AlFeS3(110) surface (space group P-4m2, tetragonal) / ML-r2SCAN+U / scalar surface stress ½ Tr f (positive if tensile) 0.29 N/m
Na2SiTeO6(100) surface (space group C2, monoclinic) / ML-r2SCAN meta-GGA / scalar surface stress ½ Tr f (positive if tensile) -0.34 N/m
Rb4CdI6(10-10) surface (space group R-3c, rhombohedral) / ML-r2SCAN+rVV10 / scalar surface stress ½ Tr f (positive if tensile) 0.03 N/m
ScNb6C3S6(001) surface (space group C2/m, monoclinic) / ML-r2SCAN meta-GGA / scalar surface stress ½ Tr f (positive if tensile) 0.29 N/m